Estimates, from a fitted model

For each compound: ML-estimated atomic volume [Å³]; ML-estimated hardness [GPa]; ML-estimated enthalpy of formation [eV/atom]; ML-estimated bulk modulus K [GPa]; ML-estimated melting point [K]
TbAg2Sb: 22.0 2.09 -0.58 74 1412
Na2AsCl3F2: 21.5 0.70 -1.85 16.2 504
CaPC2S9: 24.6 1.55 -0.39 15.4 632
YGa4: 19.16 3.56 -0.47 74 1002
ordered Cs2.5Rb1.5Mg9: 38.5 1.25 0.00 13.3 680
RbH4C4N2ClO3: 12.85 1.35 -0.68 11.6 525
FeSbNO5: 12.59 5.1 -1.18 77 1064
BaBNO: 14.97 5.3 -2.17 72 1544
Rb2LiGa3I8: 39.5 0.76 -1.02 12.0 571
Ag0.1K0.9Ir2Se6: 22.9 2.59 -0.50 45.6 1201
CeSbS3: 24.3 1.69 -1.38 48.0 1341
Ce16Al13: 26.7 2.70 -0.45 49.0 1171
MnSn0.1Sb0.9: 21.4 2.71 -0.21 40.9 1100
EuY2Zn2Si4: 19.87 5.5 -0.70 79 1621
Cl2F5H8V: 11.59 1.15 -1.36 14.7 347
Na2MgV4H12O18: 10.44 2.71 -1.76 40.0 718
PrSbRu: 22.7 4.57 -0.79 102 1846
NbAs3P4F6 [Pbcm, No. 57]: 18.76 3.32 -1.52 19.2 677
BiSb: 33.1 0.332 -0.03 37.0 687
TbTiB2ClO6: 12.57 6.6 -3.03 92 1489
BaNi2H8Os: 9.71 2.97 -0.26 47.5 875
Na2Zn2Mo3O12: 14.29 3.99 -2.02 46.3 1060
GaPb2Sr2BrO8: 16.41 3.44 -1.84 66 1288
Cs3SmSnP2S9: 29.4 1.41 -1.18 19.7 1061